Crystal & Symmetry & Case & Theory & Remark & Result \\
\hline
Zr2Nb2Zn & I4/mmm & - & ML-DFT (r2SCAN) & - & longitudinal sound velocity v$_L$ 4.9 km/s \\
Sc$_2$PdZn$_2$ & C2/c & - & ML-DFT (r2SCAN) & - & cohesive energy E$_c$ 3.5 eV per atom \\
La$_2$IrAu$_3$Ga$_4$ & P$\bar{4}$m2 & - & ML-DFT (r2SCAN) & - & bandwidth of hyperbolic dispersion 0.00 eV \\
SrAlGe$_3$ & I4mm & - & ML-DFT (r2SCAN) & - & optical reflectivity R at 450 nm 59 % \\
Cs$_3$Sr$_2$CdF$_9$ & P$\bar{3}$m1 & - & ML-hybrid DFT (HSE06) & - & predicted direct band gap 7.6 eV \\
I4/mmm Y$_2$BiO$_2$ (001) on top of P6$_3$/mmc ScAl$_3$C$_3$ (0001) & - & - & ML-r²SCAN+rVV10 with HSE06 band edges & this method failed a lab check & barrier height Φ$_{Bp}$ 0.0 eV \\
RuAs$_4$P$_4$ & P1 & P vacancy (V$_{P}$), in the growth that favours it most & ML-r²SCAN with HSE06 band edges & further charges may be stable & formation energy at the VBM for charge state 0 2.5 eV \\
BaMnF$_5$ & P2$_1$2$_1$2$_1$ & at 300 K & ML-r²SCAN+U & - & LTC along the c-axis 1.0 W/m·K \\